compound & method & remark & elastic modulus [GPa] \\
\hline
amorphous Sn81Al19 oxynitride with 18% N & ML-r2SCAN+rVV10 & a learned potential made the glass & 126 \\
amorphous Ni$_{20}$P$_{26}$W$_{54}$ alloy & ML-DFT-r2SCAN & a learned potential made the glass; the modulus is about 15% above a fully relaxed glass's & 203 \\
a-B$_{44}$In$_7$Se$_{49}$ & ML-r2SCAN+rVV10 & a learned potential made the glass & 41 \\
amorphous Ge36In44Se20 & ML-r2SCAN+rVV10 & a learned potential made the glass & 49 \\
a-K$_{0.57}$Zn$_{0.29}$Mg$_{0.14}$O$_{0.715}$ & ML-r2SCAN+rVV10 & a learned potential made the glass & 39 \\
a-Si$_{0.15}$B$_{0.85}$ (mass density 2.943 g cm⁻³) & ML-r2SCAN+rVV10 & a learned potential made the glass & 398 \\
amorphous Al51Ge29La20 oxide & ML-r2SCAN+rVV10 & a learned potential made the glass & 101 \\
a-Hf$_{0.78}$Si$_{0.22}$O$_x$N$_y$ (N/(N+O) = 0.25) & ML-r2SCAN+rVV10 & a learned potential made the glass & 146 \\
a-Ta$_{0.41}$Ti$_{0.31}$B$_{0.28}$O$_{2.065}$ & ML-r2SCAN+rVV10 & a learned potential made the glass & 84 \\
a-La$_{0.59}$Ba$_{0.25}$Y$_{0.16}$O$_{1.375}$ & ML-r2SCAN+rVV10 & a learned potential made the glass & 63 \\
a-Si$_{0.67}$La$_{0.25}$Sr$_{0.08}$O$_{1.795}$ & ML-r2SCAN+rVV10 & a learned potential made the glass & 69 \\
a-W$_{0.53}$Si$_{0.47}$O$_{2.53}$ & ML-r2SCAN+rVV10 & a learned potential made the glass & 43 \\
amorphous Sb47Ge6Hf30Se17 & ML-r2SCAN+rVV10 & a learned potential made the glass & 54 \\
a-Ta$_{0.36}$Hf$_{0.32}$Lu$_{0.32}$O$_{2.02}$ & ML-r2SCAN+rVV10 & a learned potential made the glass & 118 \\
amorphous Co$_{42}$Ni$_{34}$P$_{24}$ alloy & ML-DFT-r2SCAN & a learned potential made the glass; the modulus is about 15% above a fully relaxed glass's & 144 \\
a-Hf$_{0.53}$Y$_{0.47}$O$_x$N$_y$ (N/(N+O) = 0.71) & ML-r2SCAN+rVV10 & a learned potential made the glass & 130 \\
a-La$_{0.55}$Ta$_{0.37}$Y$_{0.08}$O$_{1.87}$ & ML-r2SCAN+rVV10 & a learned potential made the glass & 87 \\
a-B$_{62}$Hf$_{10}$N$_{28}$ & ML-DFT-r2SCAN & a learned potential made the glass; the modulus is about 15% above a fully relaxed glass's & 200 \\
amorphous Hf85Ta8Mg7 oxide & ML-r2SCAN+rVV10 & a learned potential made the glass & 147 \\
a-Ge$_{12}$In$_{13}$Se$_{75}$ & ML-r2SCAN+rVV10 & a learned potential made the glass & 18 \\
a-Y$_{0.67}$Ti$_{0.18}$Hf$_{0.12}$Si$_{0.03}$O$_x$N$_y$ (N/(N+O) = 0.16) & ML-r2SCAN+rVV10 & a learned potential made the glass & 119 \\
a-Ge$_{35}$Se$_{40}$Te$_{25}$ & ML-r2SCAN+rVV10 & a learned potential made the glass & 20 \\
amorphous Si39Mg25Fe20La16 oxynitride with 8% N & ML-r2SCAN+rVV10 & a learned potential made the glass & 94 \\
a-Al$_{0.46}$Hf$_{0.37}$Ta$_{0.17}$O$_{1.855}$ & ML-r2SCAN+rVV10 & a learned potential made the glass & 142 \\
a-Ga$_{0.67}$Al$_{0.33}$O$_{1.5}$ & ML-r2SCAN+rVV10 & a learned potential made the glass & 128 \\
a-As$_{18}$Ge$_{51}$S$_{25}$Te$_6$ & ML-r2SCAN+rVV10 & a learned potential made the glass & 45 \\
a-Si$_{0.76}$Ta$_{0.24}$O$_{2.12}$ & ML-r2SCAN+rVV10 & a learned potential made the glass & 67 \\
a-In$_5$S$_{95}$ & ML-r2SCAN+rVV10 & a learned potential made the glass & 11 \\
a-PO$_x$N$_y$ (N/(N+O) = 0.58) & ML-r2SCAN+rVV10 & a learned potential made the glass & 130 \\
a-Al$_{56}$H$_{13}$N$_{31}$ (mass density 2.178 g cm⁻³) & ML-r2SCAN+rVV10 & a learned potential made the glass & 153 \\
a-S$_{43}$Sb$_{24}$Te$_{33}$ & ML-r2SCAN+rVV10 & a learned potential made the glass & 20 \\
amorphous Ni$_{0.9}$B$_{0.1}$ alloy (mass density 3.100 g cm⁻³) & ML-r2SCAN+rVV10 & a learned potential made the glass & 267 \\